| Crystal | Symmetry | Theory | Remark | Result |
|---|---|---|---|---|
| orthorhombic KSeO2F | Pnma, #62 | ML-r²SCAN | - | absolute infrared intensity of the most intense band 534 km/mol |
| CaY3Tm2Ti4V2O18 | P-1 | ML-r2SCAN+U | 4f moments left out | normalized volume derivative of the magnetic moment, (V/M)(dM/dV) 0.24 |
| triclinic In2O(AsO4) | P-1, #2 | ML-r²SCAN | - | refractive index n 2.05 |
| orthorhombic TiPd6Sn5 | Cmmm, #65 | ML-r²SCAN | - | imaginary part of the dielectric constant due to interband transitions at 1 eV 53.7 |
| rhombohedral NaInOS | R3m, #160 | ML-HSE06 | - | predicted lowest direct bandgap 3.00 eV |
| orthorhombic YCuGeTeS2 | Cmcm, #63 | ML-r2SCAN + SOC | - | linear-in-k valence-band spin-splitting parameter 0.0000 eV Å |
| orthorhombic RbLiSe | Cmcm, #63 | ML-r²SCAN | - | r2SCAN band gap without spin-orbit coupling 2.93 eV |
| tetragonal MgB2F8 | I-42m, #121 | ML-r2SCAN shifted to the HSE06 gap | - | ideal PCE at 0.5 μm absorber thickness (direct transitions only) 0.0 % |
| monoclinic Ag2Pu2O7 | C2/m, #12 | ML-r2SCAN+U | - | net magnetic moment μ 0.291 μ_B/atom |
| face-centered cubic rhodium(111) on top of face-centered cubic thorium(100) | - | ML-r2SCAN+rVV10 | - | d_min (film–substrate) 2.64 angstrom |
| orthorhombic Ba(SnH3)2(BH4)2 | Pnc2, #30 | ML-r2SCAN+rVV10 | - | formation energy per atom including spin-orbit coupling -0.17 eV per atom |
| orthorhombic Ni3Cr | Pnma, #62 | ML-r²SCAN | - | root-mean-square Fermi velocity 1.60 ×10⁵ m/s |